{"formula": "LiCdBO3(10-1) surface", "sg": "#2", "case": "from the bulk band edges", "xc": "ML-HSE06 hybrid DFT", "ionization energy [eV]": 6.9}
{"formula": "Ba3Bi2(AsO4)4(100) surface", "sg": "#15", "case": "from the bulk band edges", "xc": "ML-r2SCAN meta-GGA", "ionization energy [eV]": 5.9}
{"formula": "NiCO3(11-20) surface", "sg": "#161", "case": "from the bulk band edges", "xc": "ML-HSE06 hybrid DFT", "ionization energy [eV]": 8.6}
{"formula": "Sr4Hf3O10(310) surface", "sg": "#197", "case": "from the bulk band edges", "xc": "ML-HSE06 hybrid DFT", "ionization energy [eV]": 5.6}
{"formula": "PdNi4O5(010) surface", "sg": "#12", "case": "from the bulk band edges", "xc": "ML-HSE06 hybrid DFT", "ionization energy [eV]": 5.4}
{"formula": "Cd2W(CN)8(211) surface", "sg": "#140", "case": "from the bulk band edges", "xc": "ML-r2SCAN meta-GGA", "ionization energy [eV]": 5.7}
{"formula": "Y17Zr6WO36", "sg": "P1", "case": "(-111) surface, from the bulk band edges", "xc": "ML-HSE06 hybrid DFT", "ionization energy [eV]": 2.9}
{"formula": "PtTa2S6(001) surface", "sg": "#5", "case": "from the bulk band edges", "xc": "ML-HSE06 hybrid DFT", "ionization energy [eV]": 6.2}
{"formula": "CdThMo3O12", "sg": "P63/m", "case": "(20-21) surface, from the bulk band edges", "xc": "ML-HSE06 hybrid DFT", "ionization energy [eV]": 9.3}
{"formula": "Ca4AsNSe(211) surface", "sg": "#131", "case": "from the bulk band edges", "xc": "ML-r2SCAN meta-GGA", "ionization energy [eV]": 2.3}
{"formula": "Sr3LaSbTe3", "sg": "P4/mmm", "case": "(001) surface, from the bulk band edges", "xc": "ML-r2SCAN+rVV10", "ionization energy [eV]": 3.9}
{"formula": "AgCd2AlTe4(110) surface", "sg": "#121", "case": "from the bulk band edges", "xc": "ML-HSE06 hybrid DFT", "ionization energy [eV]": 5.8}
{"formula": "NiCr2S4(20-1) surface", "sg": "#12", "case": "from the bulk band edges", "xc": "ML-HSE06 hybrid DFT", "ionization energy [eV]": 6.2}
{"formula": "Mg5MnSb4", "sg": "P3m1", "case": "(11-21) surface, from the bulk band edges", "xc": "ML-HSE06 hybrid DFT", "ionization energy [eV]": 4.4}
{"formula": "CsNaSb(213) surface", "sg": "#139", "case": "from the bulk band edges", "xc": "ML-r2SCAN+rVV10", "ionization energy [eV]": 2.5}
{"formula": "InGaP2", "sg": "P-4m2", "case": "(001) surface, from the bulk band edges", "xc": "ML-HSE06 hybrid DFT", "ionization energy [eV]": 5.2}
{"formula": "ordered Sn0.5Si0.5(110) surface", "sg": "#216", "case": "from the bulk band edges", "xc": "ML-HSE06 hybrid DFT", "ionization energy [eV]": 4.9}
{"formula": "MgV8Sn6O30(001) surface", "sg": "#2", "case": "from the bulk band edges", "xc": "ML-r2SCAN+U", "ionization energy [eV]": 5.7}
{"formula": "DySnSbO6(0001) surface", "sg": "#149", "case": "from the bulk band edges", "xc": "ML-HSE06 hybrid DFT", "remark": "4f levels left out", "ionization energy [eV]": 6.9}
{"formula": "NiHfF6(100) surface", "sg": "#225", "case": "from the bulk band edges", "xc": "ML-r2SCAN meta-GGA", "ionization energy [eV]": 9.1}
{"formula": "IH4NaVP2O7·3H2O(010) surface", "sg": "#9", "case": "from the bulk band edges", "xc": "ML-r2SCAN+U", "ionization energy [eV]": 4.8}
{"formula": "wurtzite-derived Zn3WN4(110) surface", "case": "from the bulk band edges", "xc": "ML-HSE06 hybrid DFT", "ionization energy [eV]": 6.1}
{"formula": "BaNi2Nb2O8", "sg": "R-3", "case": "(0001) surface, from the bulk band edges", "xc": "ML-r2SCAN+U", "ionization energy [eV]": 5.2}
{"formula": "LaTiO3(010) surface", "sg": "#62", "case": "from the bulk band edges", "xc": "ML-HSE06 hybrid DFT", "ionization energy [eV]": 2.7}
{"formula": "LiGdO2(001) surface", "sg": "#141", "case": "from the bulk band edges", "xc": "ML-r2SCAN meta-GGA", "ionization energy [eV]": 4.5}
{"formula": "NaNb3O8(101) surface", "sg": "#14", "case": "from the bulk band edges", "xc": "ML-HSE06 hybrid DFT", "ionization energy [eV]": 9.1}
{"formula": "CuAl5O9", "sg": "P321", "case": "(11-20) surface, from the bulk band edges", "xc": "ML-r2SCAN meta-GGA", "ionization energy [eV]": 7.6}
{"formula": "Cu2ZnO3", "sg": "C2/c", "case": "(010) surface, from the bulk band edges", "xc": "ML-HSE06 hybrid DFT", "ionization energy [eV]": 6.2}
{"formula": "C22H10O4", "sg": "P-1", "case": "(001) surface, from the bulk band edges", "xc": "ML-HSE06 hybrid DFT", "ionization energy [eV]": 5.7}
{"formula": "Sr3As2S8(0001) surface", "sg": "#167", "case": "from the bulk band edges", "xc": "ML-HSE06 hybrid DFT", "ionization energy [eV]": 5.7}
{"formula": "BaYCuSe3(311) surface", "sg": "#63", "case": "from the bulk band edges", "xc": "ML-HSE06 hybrid DFT", "ionization energy [eV]": 4.6}
{"formula": "La3GaO3N2", "sg": "Pnma", "case": "(100) surface, from the bulk band edges", "xc": "ML-r2SCAN meta-GGA", "ionization energy [eV]": 4.1}